Machine-learning estimates, not calculations

According to surrogate r²SCAN+rVV10, a tetragonal Mo₅Ge₃(110)/monoclinic ScTaO₄(010) junction (remark: this method failed a lab check: work of separation) has a work of separation of 1.18 J m-2. At the surrogate r²SCAN+rVV10 level, a tetragonal Sn(110)/orthorhombic NiSi(111) junction shows a work of separation of 2.22 J m-2.